Machine-learning estimates, not calculations

wurtzite AlN (P63mc), one Cl atom in an interstitial position adjacent to Li at a site normally held by Al by ML-estimated HSE06 → binding energy (positive if they attract) (Li_Al(0) + Cl_i(+1) → Li_Al–Cl_i(+1)) 1.8 eV
4H-silicon carbide, pair made of vanadium at the Si position and interstitial Co by estimated HSE06 → binding energy (positive if they attract) (vanadium_Si(0) + Co_i(+1) → vanadium_Si–Co_i(+1)) 0.77 eV
InGaZnO4 (P2/m), complex of an interstitial Mn atom and the Be_Zn substitutional defect at nearest-neighbour separation, an ordered alloy by ML-predicted HSE06 (remark: shallow levels aren't counted) → thermodynamic charge transition level (+4/+3) from the valence band 0.51 eV
zinc-blende SiGe, substitutional sulfur on the germanium sublattice beside aluminum at a silicon site, an ordered alloy by ML-predicted HSE06 (remark: shallow levels aren't counted) → +1/0 thermodynamic level (from VBM) 0.93 eV
β-Si3N4 (P63/m), complex of a K atom at an interstitial site and a Li_i interstitial by ML-HSE06 → binding energy (positive if they attract) (K_i(-1) + Li_i(-1) → K_i–Li_i(-2)) 0.21 eV
HfO2, diffusing Cd interstitials with charge 0, monoclinic by ML-estimated r2SCAN → migration barrier 2.17 eV
tetragonal SrTiO3 (I4/mcm), complex of a single Y atom replacing Ti and I at a site normally held by O at nearest-neighbour separation by ML-HSE06 (remark: shallow levels aren't counted) → E_C − ε(+2/0) 2.63 eV
α-Al2O3 (R-3c), interstitial H and the Y-on-Al substitution on neighbouring sites by ML-estimated HSE06 → neutral binding energy 0.13 eV
Ga2O3 (C2/m), W migration by the interstitial mechanism, β-phase, charge +2 by estimated HSE06 → energy barrier for diffusion (excluding formation) 1.45 eV
Hf0.5Zr0.5O2 in hafnia's polar orthorhombic form, with Hf and Zr in alternate (001) planes, interstitial F and Se occupying one O site side by side by estimated HSE06 → binding energy (attraction positive) for Se_O(+4) + F_i(-1) → Se_O–F_i(+3) 1.86 eV
α-quartz SiO2, one F atom in an interstitial position immediately neighbouring one Nb atom in place of a host Si atom by estimated HSE06 (remark: shallow levels aren't counted) → transition level above valence band (0/-1) 5.81 eV
hexagonal La2O3, hafnium replacing a lanthanum atom next to a nickel interstitial by ML-estimated HSE06 (remark: shallow levels aren't counted) → transition level below conduction band (+3/+2) 3.11 eV